Estimated by a model fitted to DFT

## fcc Pd(111) on top of orthorhombic TiSi(110)
estimated r²SCAN+rVV10 results
ideal work of separation (W_sep): 4.09 J/m2

## monoclinic Cu2SiS3(010) on top of trigonal ZrS2(0001)
estimated r²SCAN+rVV10 results
ideal work of separation (W_sep): 0.23 J/m2